compound  space group  functional  E_coh with spin-orbit coupling [eV atom⁻¹]
triclinic LiGeSi3As4  P1  ML-r2SCAN+rVV10  3.73
hexagonal LaMgAuAl2  P-6m2  ML-DFT-r2SCAN  3.84
Mg2Cu4SnBi  R-3m  ML-DFT-r2SCAN  2.95
Hf3Te18MoPd15Ru2  Pm  ML-DFT-r2SCAN  3.91